Estimates from a network trained on simulations for possibly hypothetical materials (not calculations).

ML-r2SCAN+rVV10 run on K₂Se(110)/MoSe₂(0001) stack finished: minimum interfacial distance = 3.38 Å